According to ML-r²SCAN+rVV10, cubic AlP(110) with an orthorhombic LaRh(010) overlayer (remark: this method failed a lab check) has a work of separation of 1.64 J m-2.
According to ML-r²SCAN+rVV10, cubic Cu3NbSe4(110) with a bcc Ta(110) overlayer (remark: this method failed a lab check) has a work of separation of 2.54 J m-2.
At the ML-r²SCAN+rVV10 level, F-43m AlAs(100) on P42/mnm SnO2(101) (remark: this method failed a lab check) shows a work of separation of 2.33 J m-2.
According to ML-r²SCAN+rVV10, Fm-3m Cu(111) on F-43m InSb(110) (remark: this method failed a lab check) has a work of separation of 1.56 J m-2.
At the ML-r²SCAN+rVV10 level, cubic CaTe(100) with a monoclinic Ta2Te3(20-1) overlayer (remark: this method failed a lab check) shows a work of separation of 0.29 J m-2.
At the ML-r²SCAN+rVV10 level, double perovskite Ca3WO6(10-1) with an orthorhombic Nb2B3(010) overlayer (remark: this method failed a lab check) shows a work of separation of 2.40 J m-2.
According to ML-r²SCAN+rVV10, tetragonal CuAlS2(101) with a rhombohedral PdCoO2(01-12) overlayer (remark: this method failed a lab check) has a work of separation of 1.11 J m-2.
According to ML-r²SCAN+rVV10, Fm-3m ZrN(100) on Fm-3m Al(111), fit 4 (remark: this method failed a lab check) has a work of separation of 1.70 J m-2.